Neural-network predictions for possibly hypothetical materials.

Crystal & Functional & Areal energy density of the interface [J/m2] \\
\hline
PdSn$_4$/Ga$_2$AsSb(001) stack & ML-DFT (r2SCAN) & 0.49 \\
Mg$_2$Y/Si(001) stack, with segregated Li & ML-DFT (r2SCAN) & -0.20 \\